Machine-learning estimates for known or invented materials:

ML-HSE06+SOC run on Al0.625Ga0.375As0.75Sb0.25/In0.5Al0.5As0.75P0.25 on InP(001) finished: predicted band gap Eg of Al0.625Ga0.375As0.75Sb0.25 = 1.48 eV
ML-HSE06+SOC run on In0.125Al0.0625Ga0.8125As/Al0.75Ga0.25As on Zn0.6875Mg0.3125Se(001) finished: predicted band gap Eg of In0.125Al0.0625Ga0.8125As = 1.11 eV
ML-HSE06+SOC run on InP/CdS1−xSex (x = 0.375) interface, pseudomorphic on GaAs(001) finished: predicted band gap Eg of InP = 1.42 eV
ML-HSE06+SOC run on Hg0.25Zn0.75S0.1875Se0.8125/AlAs0.75Sb0.25 on GaSb(001) finished: predicted band gap Eg of Hg0.25Zn0.75S0.1875Se0.8125 = 0.87 eV
ML-HSE06+SOC run on In0.25Ga0.75As0.75Sb0.25/InP interface, pseudomorphic on InAs(001) finished: predicted band gap Eg of In0.25Ga0.75As0.75Sb0.25 = 0.240 eV
ML-HSE06+SOC run on Si1−xGex (x = 0.90625)/Si1−xGex (x = 0.4375) interface, pseudomorphic on Ge(110) finished: predicted band gap Eg of Si0.09375Ge0.90625 = 0.77 eV
ML-HSE06+SOC run on InxGa1−xAs (x = 0.0625)/AlAs1−xPx (x = 0.75) interface, pseudomorphic on Ge(001) finished: predicted band gap Eg of In0.0625Ga0.9375As = 1.14 eV
ML-HSE06+SOC run on Zn0.375Cd0.3125Mg0.3125Se/CdxMg1−xS (x = 0.875) interface, pseudomorphic on InP(001) finished: predicted band gap Eg of Zn0.375Cd0.3125Mg0.3125Se = 2.24 eV
ML-HSE06+SOC run on AlSb/AlxGa1−xSb (x = 0.6875) interface, pseudomorphic on GaSb(110) finished: predicted band gap Eg of AlSb = 1.43 eV
ML-HSE06+SOC run on AlxGa1−xAs (x = 0.0625)/GaAs1−xSbx (x = 0.0625) interface, pseudomorphic on GaAs(001) finished: predicted band gap Eg of Al0.0625Ga0.9375As = 1.36 eV
ML-HSE06+SOC run on ZnxCd1−xSe (x = 0.3125)/In0.25Ga0.75As0.25Sb0.75 interface, pseudomorphic on InP(001) finished: predicted band gap Eg of Zn0.3125Cd0.6875Se = 1.55 eV
ML-HSE06+SOC run on AlAs1−xPx (x = 0.625)/Ge1−xSnx (x = 0.09375) interface, pseudomorphic on Si0.25Ge0.75(001) finished: predicted band gap Eg of AlAs0.375P0.625 = 1.82 eV
ML-HSE06+SOC run on InP1−xSbx (x = 0.375)/GaAs1−xSbx (x = 0.5) interface, pseudomorphic on GaSb(110) finished: predicted band gap Eg of InP0.625Sb0.375 = 0.454 eV
ML-HSE06+SOC run on AlAs0.5625P0.25Sb0.1875/Sn interface, pseudomorphic on Si0.5Ge0.5(001) finished: predicted band gap Eg of AlAs0.5625P0.25Sb0.1875 = 1.40 eV
ML-HSE06+SOC run on In0.375Ga0.625As0.75P0.25/ZnSe on ZnTe(001) finished: predicted band gap Eg of In0.375Ga0.625As0.75P0.25 = 0.424 eV
ML-HSE06+SOC run on Zn0.6875Cd0.3125Se/Hg0.5Zn0.3125Cd0.0625Mg0.125S on InP(001) finished: predicted band gap Eg of Zn0.6875Cd0.3125Se = 1.84 eV